# Surrogate-model predictions for possibly hypothetical materials (not calculations)

With ML-r2SCAN meta-GGA, we obtain for InAl2P3 (Cc, No. 9) a low-frequency dielectric constant of 11.

Calculations on interstitial Na in KY2MnO5 (Immm) with an ML model of the study of a defect (r2SCAN, against HSE06's band edges) (remark: further charges may be stable) yield a defect formation energy (DFE) with EF at the center of the band gap, under defect-favoring growth conditions of 1.9 eV.

Calculations on KBaSbS4 (P21/m, No. 11) with ML-r2SCAN+rVV10 yield an estimated band gap of 2.3 eV.

With ML-r2SCAN+rVV10 with HSE06 band edges, we obtain for monolayer HfS2 contacted by Al(100) (remark: this method failed a lab check) an n-type Schottky barrier height of 0.3 eV.

Calculations on amorphous Co-Ni-Fe (18 at.% Ni and 12 at.% Fe, balance Co) with ML-r2SCAN meta-GGA (remark: a learned potential made the glass) yield a density of 8.7 g cm⁻³.

With ML-r2SCAN+rVV10 with HSE06 band edges, we obtain for cubic Ag(111) on top of tetragonal Cu2HgSiTe4(001) (remark: this method failed a lab check) an n-type Schottky barrier height of 0.1 eV.

Calculations on the (10-1) MgZnNiPtS4 surface (P-1, No. 2) with an ML model of the study of adsorption in HSE06+D4 (starting from r2SCAN's structures) yield a S adsorption energy (HSE06+D4) of 0.0 eV.

With ML-r2SCAN meta-GGA, we obtain for Ca2HgZnS4 (I-42m) a bulk modulus B0 of 51 GPa.

Calculations on Mn3Ba8Al6GeSiN16 (P3m1) with ML-r2SCAN meta-GGA yield a bulk modulus B0 of 104 GPa.

With ML-r2SCAN+rVV10, we obtain for cubic CdTe(100) grown on tetragonal KN3(101) (remark: this method failed a lab check) an interface separation energy of 0.3 J/m2.

Calculations on cubic AlP(110) grown on orthorhombic Na3AgO2(112) with ML-r2SCAN+rVV10 with HSE06 band edges yield a valence-band offset (film minus the substrate) of -0.3 eV.

Calculations on a film of Ta5B6 on SiGe(110) with ML-r2SCAN meta-GGA yield an interface energy of 1.5 J/m2.